{"formula": "monoclinic C₃H₄N₂OS", "sg": "P2₁/c", "xc": "ML-r²SCAN+rVV10 shifted to the HSE06 gap", "refractive index at long wavelengths": 1.81}